Output of a DFT surrogate for real and hypothetical materials (not first-principles results)

InAs/Cd0.5625Mg0.4375Se on In0.9375Ga0.0625As(110); ML-HSE06+SOC (remark: this method failed a lab check); CBO (Cd0.5625Mg0.4375Se − InAs): 0.66 eV
InxGa1−xAs (x = 0.8125)/InxGa1−xAs (x = 0.9375) heterostructure grown on InP(001); ML-HSE06+SOC (remark: this method failed a lab check); CBO (In0.9375Ga0.0625As − In0.8125Ga0.1875As): -0.04 eV
Al0.4375Ga0.5625As0.75P0.25/AlxGa1−xAs (x = 0.875) heterostructure grown on In0.6875Al0.3125P(110); ML-HSE06+SOC (remark: this method failed a lab check); CBO (Al0.875Ga0.125As − Al0.4375Ga0.5625As0.75P0.25): 0.03 eV
In0.6875Al0.3125As0.875P0.125/In0.25Al0.5625Ga0.1875As0.3125Sb0.6875 on InP(110); ML-HSE06+SOC (remark: this method failed a lab check); CBO (In0.25Al0.5625Ga0.1875As0.3125Sb0.6875 − In0.6875Al0.3125As0.875P0.125): 0.50 eV
ZnxCd1−xSe (x = 0.25)/InxGa1−xAs (x = 0.625) heterostructure grown on AlAs0.5625P0.4375(001); ML-HSE06+SOC (remark: this method failed a lab check); CBO (In0.625Ga0.375As − Zn0.25Cd0.75Se): 0.02 eV
In0.4375Ga0.5625As0.0625P0.9375/AlAs heterostructure grown on GaAs(001); ML-HSE06+SOC (remark: this method failed a lab check); CBO (AlAs − In0.4375Ga0.5625As0.0625P0.9375): -0.04 eV
Zn0.25Cd0.5Mg0.25S/In0.3125Ga0.6875As0.1875Sb0.8125 heterostructure grown on GaSb(110); ML-HSE06+SOC (remark: this method failed a lab check); CBO (In0.3125Ga0.6875As0.1875Sb0.8125 − Zn0.25Cd0.5Mg0.25S): 0.22 eV
MgS0.75Se0.0625Te0.1875/CdSe heterostructure grown on Zn0.625Cd0.375Se(001); ML-HSE06+SOC (remark: this method failed a lab check); CBO (CdSe − MgS0.75Se0.0625Te0.1875): -1.39 eV
GaAs1−xSbx (x = 0.625)/CdxMg1−xSe (x = 0.0625) heterostructure grown on InAs(001); ML-HSE06+SOC (remark: this method failed a lab check); CBO (Cd0.0625Mg0.9375Se − GaAs0.375Sb0.625): 0.59 eV
HgxCd1−xTe (x = 0.25)/CdSe1−xTex (x = 0.6875) heterostructure grown on CdTe(110); ML-HSE06+SOC (remark: this method failed a lab check); CBO (CdSe0.3125Te0.6875 − Hg0.25Cd0.75Te): -0.03 eV
AlAs/In0.3125Al0.25Ga0.4375As heterostructure grown on GaAs(001); ML-HSE06+SOC (remark: this method failed a lab check); CBO (In0.3125Al0.25Ga0.4375As − AlAs): -0.11 eV
In0.625Ga0.375P0.625Sb0.375/ZnS0.125Se0.5Te0.375 on AlAs0.5625Sb0.4375(110); ML-HSE06+SOC (remark: this method failed a lab check); CBO (ZnS0.125Se0.5Te0.375 − In0.625Ga0.375P0.625Sb0.375): 0.21 eV
Si1−xGex (x = 0.9375)/AlxGa1−xAs (x = 0.6875) heterostructure grown on GaAs(001); ML-HSE06+SOC (remark: this method failed a lab check); CBO (Al0.6875Ga0.3125As − Si0.0625Ge0.9375): 0.16 eV
In0.5Al0.5As/Hg0.25Cd0.625Mg0.125Se0.625Te0.375 on InP(001); ML-HSE06+SOC (remark: this method failed a lab check); CBO (Hg0.25Cd0.625Mg0.125Se0.625Te0.375 − In0.5Al0.5As): -0.54 eV
In0.4375Ga0.5625As0.5625P0.4375/Si1−xGex (x = 0.21875) heterostructure grown on Si0.25Ge0.75(001); ML-HSE06+SOC (remark: this method failed a lab check); CBO (Si0.78125Ge0.21875 − In0.4375Ga0.5625As0.5625P0.4375): -0.36 eV
In0.5625Al0.0625Ga0.375As/InSb heterostructure grown on InP(001); ML-HSE06+SOC (remark: this method failed a lab check); CBO (InSb − In0.5625Al0.0625Ga0.375As): 0.37 eV
In0.9375Al0.0625As0.9375Sb0.0625/GaAs1−xSbx (x = 0.6875) heterostructure grown on GaSb(110); ML-HSE06+SOC (remark: this method failed a lab check); CBO (GaAs0.3125Sb0.6875 − In0.9375Al0.0625As0.9375Sb0.0625): 0.38 eV
Cd0.625Mg0.375S/ZnSe0.8125Te0.1875 on In0.1875Al0.8125P(001); ML-HSE06+SOC (remark: this method failed a lab check); CBO (ZnSe0.8125Te0.1875 − Cd0.625Mg0.375S): 0.46 eV
In0.1875Al0.125Ga0.6875As/GaAs1−xSbx (x = 0.4375) heterostructure grown on In0.25Al0.75Sb(001); ML-HSE06+SOC (remark: this method failed a lab check); CBO (GaAs0.5625Sb0.4375 − In0.1875Al0.125Ga0.6875As): 0.19 eV
GaAs0.4375Sb0.5625/In0.9375Ga0.0625As on GaSb(001); ML-HSE06+SOC (remark: this method failed a lab check); CBO (In0.9375Ga0.0625As − GaAs0.4375Sb0.5625): -0.47 eV
InAs/In0.4375Al0.1875Ga0.375As0.9375Sb0.0625 heterostructure grown on In0.75Al0.25As(110); ML-HSE06+SOC (remark: this method failed a lab check); CBO (In0.4375Al0.1875Ga0.375As0.9375Sb0.0625 − InAs): 0.17 eV
AlxGa1−xAs (x = 0.1875)/MgS1−xSex (x = 0.1875) heterostructure grown on GaAs(001); ML-HSE06+SOC (remark: this method failed a lab check); CBO (MgS0.8125Se0.1875 − Al0.1875Ga0.8125As): 0.29 eV
Al0.1875Ga0.8125Sb/In0.4375Ga0.5625Sb on InAs(001); ML-HSE06+SOC (remark: this method failed a lab check); CBO (In0.4375Ga0.5625Sb − Al0.1875Ga0.8125Sb): -0.26 eV
In0.375Al0.5625Ga0.0625P/GaP1−xSbx (x = 0.25) heterostructure grown on In0.6875Al0.3125P(001); ML-HSE06+SOC (remark: this method failed a lab check); CBO (GaP0.75Sb0.25 − In0.375Al0.5625Ga0.0625P): 0.10 eV
AlxGa1−xSb (x = 0.4375)/In0.0625Al0.9375As0.5Sb0.5 heterostructure grown on In0.75Ga0.25As(001); ML-HSE06+SOC (remark: this method failed a lab check); CBO (In0.0625Al0.9375As0.5Sb0.5 − Al0.4375Ga0.5625Sb): -0.14 eV
In0.125Al0.4375Ga0.4375N/CdxZn1−xO (x = 0.25) heterostructure grown on GaN(0001); ML-HSE06+SOC (remark: this method failed a lab check); CBO (Cd0.25Zn0.75O − In0.125Al0.4375Ga0.4375N): -1.03 eV
CdSe/AlAs1−xPx (x = 0.75) heterostructure grown on ZnTe(001); ML-HSE06+SOC (remark: this method failed a lab check); CBO (AlAs0.25P0.75 − CdSe): 0.44 eV
GaAs1−xSbx (x = 0.625)/Al0.5Ga0.5As0.25Sb0.75 heterostructure grown on InP(001); ML-HSE06+SOC (remark: this method failed a lab check); CBO (Al0.5Ga0.5As0.25Sb0.75 − GaAs0.375Sb0.625): 0.43 eV
ZnO/Al0.625Ga0.375N on Al0.5Ga0.5N(0001); ML-HSE06+SOC (remark: this method failed a lab check); CBO (Al0.625Ga0.375N − ZnO): 1.18 eV
In0.625Ga0.375As0.125P0.875/In0.125Al0.4375Ga0.4375Sb heterostructure grown on GaAs(001); ML-HSE06+SOC (remark: this method failed a lab check); CBO (In0.125Al0.4375Ga0.4375Sb − In0.625Ga0.375As0.125P0.875): 0.09 eV
In0.75Ga0.25As/InAs0.0625P0.9375 on GaSb(001); ML-HSE06+SOC (remark: this method failed a lab check); CBO (InAs0.0625P0.9375 − In0.75Ga0.25As): 0.44 eV
In0.4375Ga0.5625As/In0.25Al0.75Sb on GaSb(110); ML-HSE06+SOC (remark: this method failed a lab check); CBO (In0.25Al0.75Sb − In0.4375Ga0.5625As): 1.41 eV